Estimated by a model fitted to DFT

According to ML-predicted r2SCAN+rVV10, Cu2GeTe3(121) [Imm2] on top of Cu2HgSiTe4(110) [I-42m] (remark: this method failed a lab check: work of separation) has an ideal work of separation of 0.79 J/m2.

At the ML-predicted r2SCAN+rVV10 level, I4/mcm Ni2B(110) on P-3m1 CaO2H2(0001) (remark: this method failed a lab check: work of separation) shows an ideal work of separation of 0.64 J/m2.

At the ML-predicted r2SCAN+rVV10 level, Pnma SnS(100) on F-43m CuBr(110) shows an ideal work of separation of 0.26 J/m2.

According to ML-predicted r2SCAN+rVV10, Cu2GeTe3(121) [Imm2] on top of Ni3N(10-11) [P6322] has an ideal work of separation of 2.86 J/m2.

At the ML-predicted r2SCAN+rVV10 level, V(110) deposited on WSi2(110) (remark: this method has passed no lab check, and failed one on pairs that react) shows an ideal work of separation of 5.04 J/m2.

According to ML-predicted r2SCAN+rVV10, Ti5Si3(10-10) [P63/mcm] on top of W(100) [Pm-3n] has an ideal work of separation of 5.24 J/m2.

According to ML-predicted r2SCAN+rVV10, HfB2(11-20) [P6/mmm] on top of WSe2(0001) [P63/mmc] (remark: this method failed a lab check: work of separation) has an ideal work of separation of 0.8 J/m2.

According to ML-predicted r2SCAN+rVV10, Nb2Se3(10-1) [P21/m] on top of Pt3Si(110) [C2/m] has an ideal work of separation of 1.1 J/m2.